Machine-learning estimates for materials that may not exist (not simulated directly)

orthorhombic La6Tc2GeO14 (Pnnm) by ML-r2SCAN+U => effective mass of electrons 10.7 m_e
amorphous Ti67Sn23Al10 oxide by ML-r²SCAN (remark: a learned potential made the glass) => DC dielectric constant 22.5